Properties predicted by machine learning for possibly hypothetical materials (not simulated directly):

At the ML-r2SCAN+rVV10 with HSE06 band edges level, Lu2O3 (110) with an YH2 (111) overlayer (remark: this method failed a lab check) shows an n-type barrier height of 1.34 eV.
According to ML-r2SCAN+rVV10 with HSE06 band edges, ThOTe (001) with a MoP (10-10) overlayer (remark: this method failed a lab check) has an n-type barrier height of 0.11 eV.
According to ML-r2SCAN+rVV10 with HSE06 band edges, cubic CdS (110) with an In (110) overlayer (remark: this method failed a lab check) has an n-type barrier height of 0.34 eV.
At the ML-r2SCAN+rVV10 with HSE06 band edges level, Lu2Si2O7 (110) with a ScB2 (10-11) overlayer (remark: this method failed a lab check) shows an n-type barrier height of 1.75 eV.
At the ML-r2SCAN+rVV10 with HSE06 band edges level, trigonal Si3N4 (10-10) with a Bi (01-12) overlayer (remark: this method failed a lab check) shows an n-type barrier height of 4.28 eV.
At the ML-r2SCAN+rVV10 with HSE06 band edges level, WSe2 (0001) with a TaN (11-20) [P-6m2] overlayer (remark: this method failed a lab check) shows an n-type barrier height of 0.44 eV.
According to ML-r2SCAN+rVV10 with HSE06 band edges, LaN (100) with a NbC (100) overlayer (remark: this method failed a lab check) has an n-type barrier height of -0.42 eV.
According to ML-r2SCAN+rVV10 with HSE06 band edges, rhombohedral GeTe (11-20) with a PtGe (011) overlayer (remark: this method failed a lab check) has an n-type barrier height of 0.66 eV.